Formula	Space group	System	Theory	Remark	Result
ordered Cs₀.₈Rb₀.₂Br	Immm	-	ML-hybrid DFT (HSE06)	-	estimated VBM–CBM gap 5.49 eV
CuAlS2	Cm	-	ML-hybrid DFT (HSE06)	-	ε∞ 5.41
Ga₂Fe₃Ca₂	P4̄m2	-	ML-DFT (r2SCAN)	-	bare plasma frequency ωpl 2.73 eV
Zr₆Ge₂O	C2/m	-	ML-DFT (r2SCAN)	-	bare plasma frequency ωpl 2.97 eV
Ga₂Sc₂La	I4/mmm	-	ML-DFT (r2SCAN)	-	compression modulus 66 GPa
amorphous SiO₂/HfO₂ stack with an oxide layer whose cations are 50% lutetium and 50% neodymium	-	-	ML-DFT (r2SCAN)	a learned potential made the glass; this method failed a lab check; the HfO2 is largely crystalline	ΔVT -0.416 V
Al₂La₆GeSe₁₄	P3	-	ML-hybrid DFT (HSE06)	-	estimated VBM–CBM gap 2.32 eV
barium orthovanadate (0001) deposited on copper niobium selenide (110), coincidence cell 2	-	-	ML-r2SCAN+rVV10	this method failed a lab check	work per unit area to separate the interface into two free surfaces 0.71 J/m2
amorphous S73Ge16Ga11 oxynitride with 59% N	-	-	ML-r2SCAN with HSE06's shift	a learned potential made the glass; this method failed a lab check	estimated optical band gap (Tauc) 3.76 eV
K2SiP2	Ibam	-	ML-r2SCAN+rVV10, quasi-harmonic to first order	-	mean linear thermal expansion coefficient at 300 K from r2SCAN 21.2 ppm/K
BaLa3Nb36Co12B24	Cm	-	ML-DFT (r2SCAN)	-	compression modulus 178 GPa
thallium(I) tungstate (Tl₂WO₄)	P2₁2₁2₁	-	ML-DFT (r2SCAN)	-	effective mass (holes) 2.70 m_0
MnBeKSe₃	Cmcm	-	ML-DFT-PBEsol	-	compression modulus 31.8 GPa
CoCu₂SiS₄	Pmn2₁	-	ML-HSE06, on the structure from r2SCAN+rVV10	-	HSE06 electronic dielectric constant 6.91
calcium chromate (110) deposited on ScNiSb(110)	-	-	ML-r2SCAN+rVV10	this method failed a lab check	work per unit area to separate the interface into two free surfaces 1.72 J/m2
Pt₃Zn on Ga₂AsSb(110)	-	-	ML-DFT (r2SCAN)	-	interface energy -0.06 J/m2
MnNiZn2	Fm-3m	-	ML-DFT (r2SCAN)	-	estimated VBM–CBM gap 0.00 eV
Pb₂S	Pmma	-	ML-DFT (r2SCAN)	-	average linear thermal expansion coefficient at 300 K 20.6 ppm/K
Zn3BeTe4	P-43m	interstitial Be, in the growth that favours it most	ML-r2SCAN+rVV10 with HSE06 band edges	further charges may be stable	defect formation energy with EF halfway between the VBM and CBM 3.03 eV
Zn₅SrPd₆	Immm	-	ML-DFT (r2SCAN)	-	bare plasma frequency ωpl 5.27 eV
AgHg2ScTe4	Pmn21	(110) surface	an ML model of the study of adsorption in HSE06+D4 (starting from r2SCAN's structures)	-	H₂O adsorption energy (HSE06+D4) -0.69 eV
BiPd₂Sc₅	I4/mcm	-	ML-DFT-PBEsol	-	elastic shear modulus 24.1 GPa
zinc (Zn)	P6₃/mmc	dilute Te solute	ML-DFT (r2SCAN)	-	solution energy relative to the elemental solute 1.19 eV
SiGe (Ge fraction 0.5625)/Si₀.₇₅Ge₀.₂₁₈₇₅Sn₀.₀₃₁₂₅, strained to Si₀.₂₅Ge₀.₇₅ (110)	-	-	ML-HSE06 with spin–orbit coupling	this method failed a lab check	hole barrier from Si₀.₄₃₇₅Ge₀.₅₆₂₅ into Si₀.₇₅Ge₀.₂₁₈₇₅Sn₀.₀₃₁₂₅ 0.15 eV
UMn₂H₂₂C₁₄N₄O₁₅	P1̄	-	ML-r2SCAN+rVV10	-	effective mass (holes) 20.4 m_0
Y5Sn3 on AlGaAs2(001)	-	-	ML-r2SCAN with HSE06 band edges	this method failed a lab check	n-type Schottky barrier height 0.58 eV
Pd₃ScB	Pm3̄m	-	ML-r2SCAN+rVV10	-	elastic shear modulus 35.7 GPa
Al₂Be₃C₃	R3̄m	-	ML-r2SCAN+rVV10	-	formation enthalpy -0.14 eV per atom
Pr₂CH₂	R3̄m	-	ML-r2SCAN+rVV10	4f levels left out	estimated VBM–CBM gap 0.00 eV
two-layer NbCaSe₅	-	-	ML-r2SCAN+rVV10	this method failed a lab check	energy per unit area required to separate the layers 0.353 J/m2
GaCu₇La₁₆O₂₄F₁₆	P1̄	-	ML-r2SCAN+U	-	formation enthalpy -3.32 eV per atom
Cu₆Ga₂ZnAl₃	P6/mmm	-	ML-DFT (r2SCAN)	-	elastic shear modulus 59 GPa